## Br dissolved in Au at 450 K
ML-r²SCAN results
free energy of segregation to grain boundaries: -0.6 eV